## potassium sodium magnesium chloride K3Na3MgCl8 in R-3m, No. 166
ML-r2SCAN+rVV10 results
CBM effective mass: 0.5 m_0

## Y2As3 in P4/nmm
ML-DFT (r2SCAN) results
predicted energy gap: 0.0 eV

## Y2Se3 in Fddd, Se vacancy
ML-hybrid DFT (HSE06) results
remark: further charges may be stable
(1+/0) thermodynamic transition level above the valence band edge: 2.0 eV

## SrCd3S4 in P-4m2
ML-DD-r2SCANH with spin-orbit coupling results
predicted energy gap: 2.9 eV

## SrLaNiNbO6 in Pc
ML-hybrid DFT (HSE06) results
predicted energy gap: 4.7 eV

## CuZn(110) on MgO(001) (rock salt structure)
ML-r2SCAN+rVV10 with HSE06 band edges results
Schottky barrier height for electrons: 4.0 eV

## a-W20.1Si5.6Ba4.3La3O40.9N26.2
ML-r2SCAN+rVV10 results
remark: a learned potential made the glass
Young's modulus (Y): 78 GPa

## amorphous germanium-antimony-selenium (26 at.% Ge, 15 at.% Sb and 59 at.% Se)
ML-r2SCAN+D3 results
remark: a learned potential made the glass
ΔEf: -0.2 eV/atom

## Ba6Sc4Ge7Sb12Te10S30 in C2, No. 5, Sb_Ba + Ba_Sb antisite pair, charge: 0
ML-r2SCAN+rVV10 results
close anti-site pair energy: 0.9 eV

## Zn12ZrSi5O24 in P1, No. 1
ML-r2SCANh results
ΔHf: -2.3 eV/atom

## ordered Mg0.5Zn0.5Te0.25Se0.75 (101) in C2, No. 5
ML-r2SCAN+rVV10 results
ionization potential (IP): 6.1 eV

## amorphous HfO2–Ga3Ag interface
ML-DFT (r2SCAN) results
remark: a learned potential made the glass; this method failed a lab check
effective work function: 3.9 eV

## Rb2HfAg2MoF12 in P312, No. 149
ML-DFT (r2SCAN) results
predicted energy gap: 1.2 eV

## Ti5V6O16 in R-3m, (10-10) surface
ML-DFT (r2SCAN) results
surface formation energy: 1.5 J m-2

## P21/m TiS3(001) deposited on P63/mmc CuAlO2(10-10), coincidence cell 2
ML-r2SCAN+rVV10 results
remark: this method failed a lab check
work of interfacial separation: 0.4 J m-2

## BePd on Ge(111)
ML-r2SCAN with HSE06 band edges results
remark: this method failed a lab check
Schottky barrier height for electrons: 0.6 eV